Estimates for ideal, clean interfaces

Calculations on the cubic Pd(100)/tetragonal Bi$_2$O$_2$Se(112) interface with estimated r²SCAN+rVV10 (remark: this method failed a lab check: work of separation) yield a work of separation of 1.82 J m⁻².

With estimated r²SCAN+rVV10, we obtain for Pm-3n Cr3Si(100) on P-6m2 NbN(10-12) a work of separation of 4.1 J m⁻².

With estimated r²SCAN+rVV10, we obtain for the cubic Ir$_3$Ge$_7$(100)/cubic ScPd$_3$(100) interface a work of separation of 2.97 J m⁻².

With estimated r²SCAN+rVV10, we obtain for the cubic Ag(111)/cubic VN(100) interface a work of separation of 1.3 J m⁻².

Calculations on the hexagonal Ti(10$\bar{1}$1)/hexagonal LaZn$_5$(10$\bar{1}$0) interface with estimated r²SCAN+rVV10 yield a work of separation of 3.39 J m⁻².

Calculations on the tetragonal BaNb$_4$O$_6$(001)/orthorhombic CaAg(001) interface with estimated r²SCAN+rVV10 yield a work of separation of 1.59 J m⁻².

Calculations on I4/mcm W2B(211) on Pm-3m SrMg(110) with estimated r²SCAN+rVV10 yield a work of separation of 2.53 J m⁻².

Calculations on the tetragonal Ba$_2$TiSi$_2$O$_8$(100)/hexagonal ZnO(11$\bar{2}$0) interface with estimated r²SCAN+rVV10 yield a work of separation of 0.77 J m⁻².